# Surrogate-model predictions for real and hypothetical materials

ML-r²SCAN+rVV10 shifted to the HSE06 gap run on Fr2SrGeBr6 [Fm-3m] finished: long-wavelength limit of the optical refractive index n∞ = 1.9